Predictions of a model fitted to DFT for known or invented materials (not calculations):

We ran ML-r2SCAN on Sr6CoCu4Ni18Ir3 in P-6m2 and found that its bulk modulus B is 114 GPa.
When Mn2Sn3S3N2F4 in C2/c (at 300 K) is calculated with ML-r2SCAN, the lattice thermal conductivity κl in the absence of isotopic disorder is 1.57 W/m·K.
When Hg0.1875Mg0.8125S/In0.375Ga0.625As on GaAs(001) is calculated with ML-HSE06 + SOC (remark: this method failed a lab check), the VBM of Hg0.1875Mg0.8125S relative to In0.375Ga0.625As is -2.02 eV.
We ran ML-HSE06 on Zr2TiO6 in #7 and found that its predicted band gap is 4.82 eV.
We ran ML-HSE06 + SOC on the interface of AlxGa1−xSb (x = 0.0625) with InSb (substrate: In0.625Ga0.375Sb(001)) (remark: this method failed a lab check) and found that its CBM of InSb relative to Al0.0625Ga0.9375Sb is 0.00 eV.
We ran ML-r2SCAN on a (110)-oriented surface of SmThGe2 in #63 and found that its work function Φ is 2.76 eV.
We ran ML-r2SCAN on Ag2WTe4O12 in #15 and found that its electron effective mass is 3.1 m₀.
When amorphous Si9Se76S15 is calculated with ML-r2SCAN+D3 (remark: a learned potential made the glass), the energy of formation is -0.05 eV atom⁻¹.
When a (001)-oriented surface of Sc7Al3 in #71 is calculated with ML-r2SCAN, the Ead of H using r²SCAN is -1.23 eV.
When Hf3MoN6 in #36 is calculated with ML-HSE06, the predicted band gap is 2.44 eV.
We ran ML-r2SCAN on a neutral vacancy on the O sublattice in Ra4Ho2Mg2W2O15 in #146 (O-rich) and found that its ΔEf is 6.02 eV.
We ran ML-r2SCAN on a (100)-oriented surface of Ta2NbIr3 in #51 and found that its work function Φ is 4.59 eV.